# Estimates from a network trained on simulations for known or invented materials

At the ML-r2SCAN level, CaMg5Sn2 (Immm) shows an enthalpy of formation of -0.26 eV/atom.
According to ML-r2SCAN, BaScBS4 (P2_1/m) has an enthalpy of formation of -1.68 eV/atom.